Compound, Theory, Remark, Conduction band step from the first layer to the second layer [eV]
"β-(Al0.125Ga0.875)2O3–β-Ga2O3 heterointerface, (001) orientation, at the in-plane lattice constant of β-Al1.25Ga0.75O3", an ML model of a dielectric-dependent hybrid with spin–orbit coupling, this method failed a lab check, -0.22
Ba0.5Ca0.5ZrO3/YGaO3 on SrTiO3(001), an ML model of a dielectric-dependent hybrid with spin–orbit coupling, this method failed a lab check, 0.66